crystal & symmetry & method & remark & predicted minimum direct energy gap [eV] \\
\hline
KLiMnSe2 & I-4m2 & ML-HSE06 hybrid DFT & - & 3.4 \\
Mg5Zn2Hg6Se13 & I-4m2 & ML-HSE06+D3 & - & 1.4 \\
K11TiP5 & Cm & ML-HSE06 hybrid DFT & - & 1.6 \\
Al2TeS2 & R-3m & ML-r²SCAN+rVV10 & - & 1.8 \\
BaTcO3 & Pnnm & ML-HSE06 hybrid DFT & - & 2.9 \\
Na2Ra3O4 & P-3m1 & ML-HSE06 hybrid DFT & - & 3.3 \\
Na19Sm13Bi8O40 & P1 & ML-r²SCAN+rVV10 & 4f levels left out & 1.6 \\
BaSrMnTe3 & Cmcm & ML-r²SCAN+rVV10 & - & 1.7 \\